Estimated by a model fitted to DFT

Q: What does ML-estimated HSE06 give for a Sn_Si-V_Si pair in 4H-SiC (remark: shallow levels aren't counted)?
A: The E(4-/3-) - E_VBM is 3.14 eV.